Machine-learning estimates for known or invented materials (not simulated directly)

Calculations on a (1 1 1)-oriented surface of orthorhombic Nb5Ir7 in Pmm2, no. 25 with ML-r2SCAN meta-GGA yield a surface formation energy of 2.6 J/m².